Surrogate-model predictions for possibly hypothetical materials (not first-principles results)

Within ML-r²SCAN+rVV10, La3MoAs5 [Pbam, orthorhombic] is found to have a plasma frequency of 2.30 eV.